- VMnFe2 in P4/mmm, (100) surface: ML-r²SCAN WF 3.8 eV
- non-crystalline W–Te (39 at.% W and 61 at.% Te): ML-r²SCAN (remark: a learned potential made the glass) DC dielectric constant 19
- non-crystalline Si–Sb–S (18 at.% Si, 56 at.% Sb and 26 at.% S): ML-r2SCAN+D3 (remark: a learned potential made the glass) estimated E_g excluding tail states 1.2 eV
- cesium lithium chromium iodide (Cs2LiCrI6) in P-3m1: ML-r2SCAN+U+rVV10 hole eff. mass 1.1 m₀